Machine-learning estimates, not calculations

With ML-predicted r²SCAN+rVV10, we obtain for P-3m1 PtTe2(0001) on Cmcm ZrSi(001) an ideal work of separation of 1.29 J m-2.

With ML-predicted r²SCAN+rVV10, we obtain for the I4/mmm Ba4Sb2O(101)/P63mc ZnO(10-10) interface an ideal work of separation of 1.34 J m-2.

Calculations on the P-421c Pd4S(110)/Pm-3m YMg(110) interface with ML-predicted r²SCAN+rVV10 yield an ideal work of separation of 4.03 J m-2.

Calculations on the P-3m1 CaMg2As2(10-11)/I4/mmm Ca4As2O(101) interface with ML-predicted r²SCAN+rVV10 yield an ideal work of separation of 1.38 J m-2.

With ML-predicted r²SCAN+rVV10, we obtain for Pm-3m YMg(100) on Pnma Ni2Ge(001) an ideal work of separation of 3.92 J m-2.

With ML-predicted r²SCAN+rVV10, we obtain for the Pm-3m PrCd(111)/P-3m1 MgI2(0001) interface (remark: this method failed a lab check: work of separation) an ideal work of separation of 0.39 J m-2.

With ML-predicted r²SCAN+rVV10, we obtain for the La(111)/HfO2(001) (baddeleyite structure) interface (remark: this method failed a lab check: a work of adhesion's change between two substrates) an ideal work of separation of 1.99 J m-2.

With ML-predicted r²SCAN+rVV10, we obtain for the P6222 NbGe2(10-10)/Fm-3m TiN(100) interface an ideal work of separation of 1.73 J m-2.

With ML-predicted r²SCAN+rVV10, we obtain for Pm-3m HfRu(111) on P-3m1 MgBr2(0001) (remark: this method failed a lab check: work of separation) an ideal work of separation of 0.51 J m-2.

Calculations on the Ti(0001)/Si3N4(10−10) (β-silicon nitride structure) interface with ML-predicted r²SCAN+rVV10 (remark: this method failed its lab check) yield an ideal work of separation of 3.96 J m-2.

Calculations on the P63/mmc MgMoN2(10-10)/P4/nmm BiOCl(001) interface with ML-predicted r²SCAN+rVV10 yield an ideal work of separation of 0.66 J m-2.

Calculations on Zr(0001) on LaInO3(001) (orthorhombic perovskite structure) with ML-predicted r²SCAN+rVV10 (remark: this method failed a lab check: a work of adhesion's change between two substrates) yield an ideal work of separation of 3.93 J m-2.